compound	symmetry	system	method	remark	result
junction between In₀.₆₂₅Ga₀.₃₇₅As₀.₈₁₂₅P₀.₁₈₇₅ and Hg₀.₅Cd₀.₅S₀.₆₂₅Se₀.₃₇₅ on GaAs(001)	-	-	ML-HSE06 + SOC	this method failed a lab check	conduction-band offset (Hg₀.₅Cd₀.₅S₀.₆₂₅Se₀.₃₇₅ minus In₀.₆₂₅Ga₀.₃₇₅As₀.₈₁₂₅P₀.₁₈₇₅) -0.65 eV
ScAu2	Pnma	-	ML-r2SCAN	-	plasma energy ħω_p 4.06 eV
junction between PbSnO₃ and CaₓPb₁₋ₓSnO₃ (x = 0.5) on CsTa₀.₇₅Nb₀.₂₅O₃(001)	-	-	an ML model of a dielectric-dependent hybrid + SOC	this method failed a lab check	valence-band offset (PbSnO₃ minus Ca₀.₅Pb₀.₅SnO₃) -0.18 eV
MgBe2S3	Cc	Ni on Mg's site	ML-r2SCAN with HSE06 band edges	further charges may be stable	acceptor ionization energy (0/-1) 2.77 eV